Formula, Symmetry, Case, Functional, Remark, Result
single-layer WSi2N4/Zn(0001) interface, -, -, ML-r²SCAN+rVV10 with HSE06 band edges, this method failed a lab check, electron barrier height 0.96 eV
Na2CdGeS4, I-42m, calculated at 300 K, ML-r2SCAN, -, lattice thermal conductivity κl in the absence of isotopic disorder 1.24 W/(m K)
MgAl2Te4, I-42m, -, ML-r²SCAN+rVV10, -, predicted band gap 1.81 eV
Al2Te2S, Pmmn, -, ML-HSE06, -, predicted band gap 2.51 eV
"amorphous silicon magnesium oxynitride (Mg/(Si+Mg) = 0.49, N/(N+O) = 0.55)", -, -, ML-r²SCAN+rVV10, a learned potential made the glass, E_form -1.94 eV/atom
Ba6Te5, C2/m, "neutral V_Te center, under tellurium-rich conditions", ML-r²SCAN+rVV10, -, defect formation energy 4.57 eV
Ga7Ti8RuF48, P-1, -, ML-r²SCAN+U+rVV10, -, compression modulus 37.9 GPa
a-Sc0.58Sr0.34Ta0.08O1.41, -, -, ML-HSE06, a learned potential made the glass, predicted Eg (with band tails) 4.85 eV
Zn(0001) deposited on rock salt-structured NbN(110), -, -, ML-r²SCAN+rVV10, this method failed a lab check, reversible work per unit area to separate the interface into two free surfaces 2.22 J m⁻²
CsBS2, Immm, -, ML-r²SCAN+rVV10, -, compression modulus 16.3 GPa
Ca0.9La0.1O1.05 on a GaN substrate, -, -, ML-r²SCAN with hybrid band edges, a learned potential made the glass; this method failed a lab check, CBO (Ca0.9La0.1O1.05 minus GaN) 1.07 eV
NaKCrO4, P21/m, -, ML-r2SCAN, -, effective mass (holes) 6.3 m0